{"formula": "Er3Si5/N-terminated diamond (111)", "xc": "ML-r2SCAN with HSE06 band edges", "remark": "this method failed a lab check; 4f levels left out", "electron barrier [eV]": 1.98}
{"formula": "Ga7AlP8", "sg": "F-43m", "case": "Ni on Ga's site", "xc": "ML-hybrid DFT (HSE06)", "remark": "further charges may be stable", "transition level above valence band (0/-1) [eV]": 0.42}
{"formula": "NbC (100)/ML WSi2N4", "xc": "ML-r2SCAN+rVV10 with HSE06 band edges", "remark": "this method failed a lab check", "electron barrier [eV]": 0.48}
{"formula": "ZnS0.75Te0.25/In0.125Ga0.875As0.75Sb0.25 on GaAs(001)", "xc": "ML-HSE06 + spin-orbit coupling", "remark": "this method failed a lab check", "electron barrier from the first layer into the second [eV]": -0.27}
{"formula": "Al8Co5HgGe3B14 (001) surface", "sg": "No. 119", "xc": "ML-RPBE", "adsorption energy of H by RPBE [eV]": -0.14}
{"formula": "DyRuBeGe", "sg": "No. 11", "xc": "ML-DFT (r2SCAN)", "energy of formation [eV/atom]": -0.60}
{"formula": "BeGe2O5", "sg": "Pnnm", "case": "(100) surface, from the bulk band edges", "xc": "ML-DFT (r2SCAN)", "ionization energy [eV]": 8.27}
{"formula": "Li3B2N3 (110) surface", "sg": "No. 10", "xc": "ML-DFT (PBEsol)", "surface energy [J/m2]": 0.61}